Machine-learning estimates, not calculations

film of cubic PrH₂(111) on cubic V₃Sb(110); estimated r2SCAN+rVV10; work of separation 2.8 J/m2
film of monoclinic HgCdO₂(111̄) on tetragonal KrF₂(101); estimated r2SCAN+rVV10; work of separation 0.5 J/m2
film of orthorhombic SrCO₃(101) on tetragonal NiSi₃P₄(100); estimated r2SCAN+rVV10; work of separation 0.6 J/m2
film of tetragonal Mo₂N(101) on hexagonal V₂AlC(0001); estimated r2SCAN+rVV10; work of separation 5.1 J/m2
Im-3m Cs(100) on P63/mmc Ho(0001); estimated r2SCAN+rVV10; work of separation 0.6 J/m2
Cmcm DyCl3(001) on Pmn21 Cu3AsS4(010); estimated r2SCAN+rVV10; work of separation 0.3 J/m2
film of tetragonal NbRu(110) on hexagonal TaGe₂(0001); estimated r2SCAN+rVV10; work of separation 4.1 J/m2
Mg(0001)/O-terminated PdCoO₂(0001) (delafossite type) stack; estimated r2SCAN+rVV10 (remark: this method has passed no lab check, and failed one on pairs that react); work of separation 4.8 J/m2
film of rhombohedral HgIn(011̄2) on tetragonal BaTiO₃(210); estimated r2SCAN+rVV10 (remark: this method failed a lab check: work of separation); work of separation 0.9 J/m2
Fm-3m Ag(100) on P63mc CuI(10-10); estimated r2SCAN+rVV10 (remark: this method failed a lab check: work of separation); work of separation 0.9 J/m2
Ir(001) on MoB(112) (α-MoB structure); estimated r2SCAN+rVV10 (remark: this method has passed no lab check, and failed one on pairs that react); work of separation 5.3 J/m2
P63/mmc PtSb(10-10) on P63/mmc Li3P(0001); estimated r2SCAN+rVV10 (remark: this method failed a lab check: work of separation); work of separation 0.8 J/m2